Formula & Symmetry & Case & Theory & Remark & Result \\
\hline
amorphous N65Si22Ta13 oxide & - & - & ML-r2SCAN & a learned potential made the glass & static k value 7.9 \\
Cd2As2O7 & C2/m & (110) surface & ML-r2SCAN+rVV10 & - & VBM depth below vacuum 7.47 eV \\
CaGd$_{2}$O$_{4}$ & C2/c & V$_{\mathrm{O}}$ & ML-DD-RSH-CAM & further charges may be stable & (+1/0) donor level above the valence band 4.99 eV \\
GaN with an a-Al$_{0.9}$Ho$_{0.1}$O$_{0.91}$P$_{0.39}$ overlayer & - & - & ML-r2SCAN with hybrid band edges & a learned potential made the glass; this method failed a lab check; 4f levels left out & conduction-band offset ΔE$_{c}$ (barrier for electrons) 2.00 eV \\